Machine-learning estimates for real and hypothetical materials:

C12H17NO4S (P21, monoclinic) | ML-r²SCAN+rVV10 | electron effective mass m*: 7.2 m₀
In0.375Ga0.625As0.5625Sb0.4375/Al0.6875Ga0.3125Sb on AlSb(001) | ML-HSE06 + SOC (remark: this method failed a lab check) | valence band offset of the first layer with respect to the second layer: 0.15 eV